Properties predicted by machine learning for known or invented materials (not first-principles results).

Calculations on Cu2FeCS4 [Pc] with ML-r²SCAN and HSE06 yield a highest transverse thin-film piezoelectric coefficient e31,f of 0.166 C m⁻².